Machine-learning estimates, not calculations

When cubic CoAl(100) on a cubic ZnS(110) substrate is calculated with ML-estimated r²SCAN+rVV10 (remark: this method failed a lab check: work of separation), the work of interfacial separation is 2.8 J/m^2.

When tetragonal Ta2Si(112) on a rhombohedral Fe2O3(0001) substrate is calculated with ML-estimated r²SCAN+rVV10 (remark: this method failed a lab check: work of separation), the work of interfacial separation is 3.5 J/m^2.

We ran ML-estimated r²SCAN+rVV10 on MoSi2-type TaNi2(001) on a tetragonal BAsO4(100) substrate (remark: this method failed a lab check: work of separation) and found that its work of interfacial separation is 0.9 J/m^2.

When rock-salt NiO(100) on a tetragonal GeO2(101) substrate is calculated with ML-estimated r²SCAN+rVV10, the work of interfacial separation is 0.8 J/m^2.

When zircon-type CaCrO4(101) on a TiSi2-type RuAl2(111) substrate is calculated with ML-estimated r²SCAN+rVV10, the work of interfacial separation is 2.1 J/m^2.

We ran ML-estimated r²SCAN+rVV10 on Pm-3m TmIn3(110) on F-43m CdTe(100) (remark: this method failed a lab check: work of separation) and found that its work of interfacial separation is 1.1 J/m^2.

We ran ML-estimated r²SCAN+rVV10 on cubic BeSe(110) on a tetragonal Ba2OTe(001) substrate and found that its work of interfacial separation is 0.3 J/m^2.

When orthorhombic LaRh(111) on a tetragonal TiAlN2(001) [rock salt (100)] substrate is calculated with ML-estimated r²SCAN+rVV10, the work of interfacial separation is 2 J/m^2.